None of the values below was calculated or measured; each is a machine-learned estimate of what the named method would yield. Some random noise has been added.

If you need the relaxed separation work (lower of the values for leaving the impurity on the film or on the substrate) for Sr-ended SrHfO3(010) (orthorhombic perovskite structure) covered first with B at 9.0 atoms per nm² and then with Ag(001) (remark: not checked against measurements), ML-predicted r2SCAN gives about 1.9 J/m2.
The value we adopt for the ML-predicted r2SCAN relaxed work of adhesion of K(110) deposited over an amount of H equivalent to 2.00 ML on C-ended ζ-Fe2N-type W2C(110) (remark: not checked against measurements) is 1.4 J/m2.
In ML-predicted r2SCAN+rVV10, the work of separation after relaxation associated with an overlayer of W(110) on B-ended Mo2B(001) (CuAl2 structure) with F at a coverage of 2/3 ML at the buried interface (remark: this method has passed no lab check, and failed one on pairs that react) is 0.3 J/m².
Going by ML-predicted r2SCAN+rVV10, the work of separation after relaxation for Cu(001) deposited over an amount of C equivalent to 0.75 ML on TaN-ended ε-Fe2N-type Ta2N(-12-11) (remark: this method has passed no lab check, and failed one on pairs that react) should be about 2.25 J/m2.
What does ML-predicted r2SCAN give for the relaxed work of separation (impurity left on the energetically preferred surface) of RuAl(110) on β-YF3-type YF3(001) with 0.43 ML of P where the two meet (remark: not checked against measurements)? about 0.2 J/m².
For the Pt(001)/IrO2(100) (rutile structure) interface after the addition of a sheet density of 8.3e14 Cr atoms per cm² (remark: this method has passed no lab check, and failed one on pairs that react), the relaxed separation work (lower of the values for leaving the impurity on the film or on the substrate) at the ML-predicted r2SCAN+rVV10 level of theory is 3.4 J/m2.
The work of separation (relaxed separated slabs minus the joined interface, per unit area, with the impurity on its preferred side) that ML-predicted r2SCAN assigns to the interface between Cu(001) and rock salt-type VN(110) containing 4.2 atoms of C per square nanometre (remark: not checked against measurements) is 2.1 J/m2.
For Mo(110) in contact with Sr-ended SrZrO3(101) (orthorhombic perovskite structure) across an interface containing O at 2/3 monolayer coverage (remark: not checked against measurements), the relaxed separation work at the ML-predicted r2SCAN level of theory is 1.00 J/m².
ML-predicted r2SCAN+rVV10 | Au(001) deposited over 1.4e15 P atoms per square centimetre on Fe2P-type Pd2Si(0001) (remark: this method has passed no lab check, and failed one on pairs that react) | interfacial work of separation | 1.6 J/m2
We consider Nb-ended NbB2(0001) (aluminium diboride structure) covered first with 13.7 atoms of F per square nanometre and then with Be(0001) (remark: not checked against measurements), for which the ML-predicted r2SCAN work of separation is 0.1 J/m².
Estimated work of separation after relaxation for Ag(001) in contact with rock salt-type HfC(001) across an interface containing N impurities at 1.1e15 cm⁻² (remark: not checked against measurements) (ML-predicted r2SCAN): 1.0 J/m2.
